Formula, Space group, System, Method, Remark, Result
Ho₃S₄, #65, (111) surface plane, ML-r2SCAN meta-GGA, -, work function Φ 3.36 eV
In0.125Ga0.875P/GaP0.8125Sb0.1875 on Al0.4375Ga0.5625P(001), -, -, ML-HSE06+SOC, this method failed a lab check, conduction-band offset (second layer minus the first layer) -0.11 eV
LiLa₂Pr₂Fe₄Cu₂, #156, -, "ML-r2SCAN, quasi-harmonic to first order", -, direction-averaged linear expansion coefficient αL(300 K) computed with the r2SCAN functional 13.0 10⁻⁶/K
V/Ga₂AsSb (001) Schottky junction, -, -, ML-r2SCAN meta-GGA, -, γ_int 0.36 J/m^2